# Values estimated by a neural network (not first-principles results)

At the ML-r2SCAN+rVV10 level, the La$_{4}$AsSe$_{3}$(100) surface (Pm-3m) shows a surface energy of 0.7 J/m².
At the ML-r2SCAN meta-GGA level, ZnSr$_{2}$F$_{6}$ (Pba2) shows a hole mass of 14 m_e.
At the ML-r2SCAN meta-GGA level, the HfCs$_{2}$Te$_{3}$O$_{12}$(010) surface (C2/m) shows a surface energy of 1.1 J/m².
According to ML-r2SCAN+rVV10, C$_{6}$Sc$_{4}$N$_{2}$S$_{3}$ (Cc) has a shear modulus of 49 GPa.
According to ML-r2SCAN with HSE06 band edges, ScZn on a β-Ga$_{2}$O$_{3}$(100) substrate (remark: this method failed a lab check) has an electron barrier of 0.0 eV.
At the ML-r2SCAN+rVV10 with HSE06 band edges level, F-43m BeTe(110) on R-3m Cs2O(10-14) shows a valence offset (film less substrate) of -1.3 eV.
At the ML-r2SCAN+D3 level, a-Ga$_{14}$Ge$_{33}$Te$_{53}$ (at.%) (remark: a learned potential made the glass) shows a formation energy of -0.1 eV/atom.
At the ML-r2SCAN meta-GGA level, Ir$_{10}$AgNiGa$_{8}$Mn$_{2}$ (P6$_{3}$/mmc) shows a predicted band gap of 0.0 eV.
According to ML-r2SCAN+rVV10, PaBiBa$_{2}$O$_{6}$ (Pba2) has a predicted band gap of 3.0 eV.
According to ML-HSE06 hybrid DFT, H$_{16}$C$_{3}$N$_{24}$O (P2$_{1}$/c) has a predicted band gap of 5.4 eV.
At the ML-HSE06 hybrid DFT level, iodine on the selenium site in ZnPSeS$_{2}$ (C2/m) (remark: further charges may be stable) shows a transition level above valence band (+1/0) of 1.7 eV.
According to ML-r2SCAN+rVV10 with HSE06 band edges, In(101) on a PbF$_{2}$(110) (fluorite type) substrate has an electron barrier of 2.0 eV.